Estimates, from a fitted model

For each compound: ML-estimated elastic constant C11 [GPa]; ML-estimated bulk modulus [GPa]; ML-estimated total thermal conductivity [W/mK]
ScNi2Al2C: 240 152 18.8
Ca0.0475Fe0.9025O: 250 163 4.46
Mo0.3488W0.5232Zr0.036B2: 602 303 40.3
SnPt5P: 270 208 15.9
Si6Pt3Cu: 240 166 23.9
Hf0.61La0.39O1.909: 300 177 3.07
AlMo5C2: 400 250 19.8
Sr5Li2W3O15: 180 107 2.24